Zn0.8AgSn0.2 intermetallic's room-temperature ML-estimated elastic stiffness c_11 is 230 GPa.
The ML-estimated coefficient of thermal conductivity exhibited by the calcium strontium fluoride Ca0.66Sr0.34F2 is 4.18 W/(m K).
The ML-estimated band gap of SrPb0.7Te0.3Fe4O8 (room temperature) is 2.36 electronvolts.
cesium selenide; ML-estimated forbidden gap; 3.0 eV
entry: the cobalt osmium oxide Co2Os3O8 | ML-estimated bulk modulus | 280 GPa
Ge0.27Sn0.73, ML-estimated Young's modulus: 60 gigapascals (RT)
R-3 CrSnSe3 is characterized by an ML-estimated Debye temperature of 194 kelvin.
Similarly, the ML-estimated fundamental gap of La3BaAlSe7 is 2.0 electron-volts.
Example 2.3. Al1.044Ni0.8317Mn0.0723Pt0.048 intermetallic has an ML-estimated α_L of 15.4 10⁻⁶ K⁻¹.
Figure 3. Structure of the indium cobalt oxide InCoO2 (R-3m), whose ML-estimated energy gap is 1.59 electronvolts.
Update: Sn(Mo3Se4)2 (space group R-3) ML-estimated bulk modulus is 59 GPa.
It is known that the rubidium thallium titanium telluride Rb2Tl2TiTe4 has an ML-estimated bandgap of 0.97 electron volts.